Approximate values from a learned model (not simulated directly).

Q: What does ML-DFT-HSE06 give for amorphous Al43Si31Y26 oxynitride with 20% N (remark: a learned potential made the glass)?
A: The predicted Eg including tail states is 4.49 eV.

Task: estimate the ML-DFT-HSE06 result for glassy SiO2–Sc2O3 (89.5 mol% SiO2, 10.5 mol% Sc2O3) (remark: a learned potential made the glass).
Answer: predicted Eg including tail states 5.79 eV

Q: What does ML-DFT-HSE06 give for glassy Al2O3–SiO2 (40.8 mol% Al2O3, 59.2 mol% SiO2) (remark: a learned potential made the glass)?
A: The predicted Eg including tail states is 5.63 eV.

Task: estimate the ML-DFT-HSE06 result for amorphous As95Ti5 oxide (remark: a learned potential made the glass).
Answer: predicted Eg including tail states 4.34 eV

Q: What does ML-r²SCAN+D3 give for amorphous Ge29Bi21Te50 (remark: a learned potential made the glass)?
A: The predicted energy gap excluding band tails is 1.04 eV.

Q: What does ML-DFT-HSE06 give for amorphous As34Si3Te52S11 (remark: a learned potential made the glass)?
A: The predicted energy gap excluding band tails is 1.48 eV.

Q: What does ML-DFT-HSE06 give for glassy Si0.8Sc0.14Ta0.06O1.26N0.47 (remark: a learned potential made the glass)?
A: The predicted Eg including tail states is 4.15 eV.

Q: What does ML-DFT-HSE06 give for glassy Ga20Ge18Si15Te47 (at.%) (remark: a learned potential made the glass)?
A: The predicted energy gap excluding band tails is 1.61 eV.

Task: estimate the ML-DFT-HSE06 result for glassy SiO2–Al2O3–Sc2O3 (82.4 mol% SiO2, 13.5 mol% Al2O3, 4.1 mol% Sc2O3) (remark: a learned potential made the glass).
Answer: predicted Eg including tail states 5.78 eV

Task: estimate the ML-DFT-HSE06 result for amorphous As65Al35 oxide (remark: a learned potential made the glass).
Answer: predicted Eg including tail states 4.70 eV

Task: estimate the ML-DFT-HSE06 result for amorphous Si93Mg7 oxynitride with 36% N (remark: a learned potential made the glass).
Answer: predicted Eg including tail states 4.56 eV

Q: What does ML-DFT-HSE06 give for glassy Si0.88Sc0.06Ta0.06O1.5N0.33 (remark: a learned potential made the glass)?
A: The predicted Eg including tail states is 4.24 eV.

Task: estimate the ML-DFT-r2SCAN result for glassy SrO–Al2O3–SiO2 (62 mol% SrO, 17 mol% Al2O3, 21.1 mol% SiO2) (remark: a learned potential made the glass).
Answer: predicted Eg including tail states 3.81 eV

Task: estimate the ML-DFT-r2SCAN result for glassy Si0.94Mg0.06O1.41N0.35 (remark: a learned potential made the glass).
Answer: predicted Eg including tail states 3.91 eV

Q: What does ML-DFT-HSE06 give for glassy Si0.51Y0.41Ta0.08O1.04N0.53 (remark: a learned potential made the glass)?
A: The predicted Eg including tail states is 4.09 eV.

Q: What does ML-DFT-r2SCAN give for amorphous Si46Mg43La11 oxide (remark: a learned potential made the glass)?
A: The predicted Eg including tail states is 4.31 eV.

Task: estimate the ML-DFT-r2SCAN result for glassy GeO2–Y2O3–MgO (82.8 mol% GeO2, 7.5 mol% Y2O3, 9.7 mol% MgO) (remark: a learned potential made the glass).
Answer: predicted Eg including tail states 3.62 eV

Q: What does ML-DFT-r2SCAN give for glassy La0.49Si0.46Hf0.05O1.46N0.2 (remark: a learned potential made the glass)?
A: The predicted Eg including tail states is 3.73 eV.

Task: estimate the ML-DFT-r2SCAN result for glassy SiO2–Y2O3–TiO2 (67.8 mol% SiO2, 14.9 mol% Y2O3, 17.2 mol% TiO2) (remark: a learned potential made the glass).
Answer: predicted Eg including tail states 3.40 eV

Q: What does ML-DFT-HSE06 give for glassy Ge12As9Sb10Te69 (at.%) (remark: a learned potential made the glass)?
A: The predicted energy gap excluding band tails is 1.22 eV.

Q: What does ML-DFT-HSE06 give for glassy As22Te57Se21 (at.%) (remark: a learned potential made the glass)?
A: The predicted energy gap excluding band tails is 1.38 eV.

Task: estimate the ML-DFT-HSE06 result for glassy Ge60Te40 (remark: a learned potential made the glass).
Answer: predicted energy gap excluding band tails 1.26 eV

Q: What does ML-DFT-HSE06 give for amorphous Y33Al28La22Si17 oxide (remark: a learned potential made the glass)?
A: The predicted Eg including tail states is 5.40 eV.

Task: estimate the ML-DFT-HSE06 result for glassy Ge9Si7As16Se16S52 (at.%) (remark: a learned potential made the glass).
Answer: predicted energy gap excluding band tails 2.87 eV